Machine-learning estimates, not calculations

[surrogate r2SCAN+rVV10] rhombohedral B6P(01-12) on rhombohedral Ba3Nb2O8(0001): work of separation = 0.46 J/m²
[surrogate r2SCAN+rVV10] I4/mmm TiGa3(101) on Fm-3m SrO(100) (remark: this method failed a lab check: work of separation): work of separation = 0.77 J/m²
[surrogate r2SCAN+rVV10] orthorhombic CaAg(010) on orthorhombic Cu3Sn(100): work of separation = 1.68 J/m²
[surrogate r2SCAN+rVV10] hexagonal PtSn(10-10) on cubic Ni(111): work of separation = 2.68 J/m²
[surrogate r2SCAN+rVV10] cubic Co2FeSi(111) on tetragonal NiF2(100) (remark: this method failed a lab check: work of separation): work of separation = 0.8 J/m²
[surrogate r2SCAN+rVV10] tetragonal In(110) on cubic Cu2O(110) (remark: this method failed a lab check: work of separation): work of separation = 1.62 J/m²
[surrogate r2SCAN+rVV10] Pmmn Cu3Sn(100) on R-3 CrBr3(0001) (remark: this method failed a lab check: work of separation): work of separation = 0.28 J/m²
[surrogate r2SCAN+rVV10] monoclinic PbTi3O7(001) on trigonal Ag2BaS2(0001): work of separation = 0.67 J/m²
[surrogate r2SCAN+rVV10] Pb(001) on C(110) (diamond structure) (remark: this method failed its lab check): work of separation = 1.84 J/m²
[surrogate r2SCAN+rVV10] cubic Ir(100) on tetragonal In(101): work of separation = 3.92 J/m²
[surrogate r2SCAN+rVV10] hexagonal YSi2(11-20) on tetragonal Ga2AsP(100) [zincblende (110)] (remark: this method failed a lab check: work of separation): work of separation = 0.84 J/m²
[surrogate r2SCAN+rVV10] Cmcm CaAg(111) on Fm-3m K2SnCl6(110) (remark: this method failed a lab check: work of separation): work of separation = 1.48 J/m²